Estimates, from a fitted model

For each compound: ML-estimated energy gap [eV]; ML-estimated T_m [kelvins]
Ga1 In2 S6 Sb1 2.10 1078
LiRh2Se3.61S0.39 0.67 1270
cerium indium selenide CeInSe3 1.09 1384
Au2 Cu1 Sc1 Se6 0.73 1001
dysprosium zirconium oxide Dy2Zr2O7 4.77 2547
Ba1.9Hg0.1SmInTe5 1.31 1344
Fm-3m PbSe0.85S0.15 0.22 1294
Ba2InLiS4 3.16 1558
Ho3SbS6 1.82 1545
Ge0.14TePb0.86 0.30 1085
cesium silver arsenide Cs2AgAs 1.31 847
Rb2CaPtCl8 2.22 733
K0.96Rb0.04Ag2SbS4 2.20 899
As3 Fe2 H2 O13 Rb3 2.32 1011
cerium lanthanum erbium sulfide Ce0.9La0.1ErS3 1.39 1918
rubidium zirconium hafnium chloride Rb2Zr0.01Hf0.99Cl6 5.16 1060
SmGa(NbO4)2 4.25 1708
Cs2SeBr6 2.19 899
Br2 K1 O3 Pr1 Zn2 4.88 1254
calcium copper oxide CaCu3O4 1.03 1429
aluminum indium arsenide Al0.94In0.06As (F-43m) 2.22 1752
aluminum indium arsenide Al0.2In0.8As 0.84 1240
Ca2 Mo1 Ni7 O18 Ti3 2.06 1814
Cs1 N1 O2 3.51 591